# A fitted model's guesses (not first-principles results)

Mg2Ni3Au3 (space group Pmmm) by ML-r²SCAN -> interband ε2 at 5 eV 5.5
a-Si–C–N (14 at.% Si, 76 at.% C and 10 at.% N, 2.820 g/cm3) by ML-r2SCAN+rVV10 (remark: a learned potential made the glass) -> average bond length 1.59 angstrom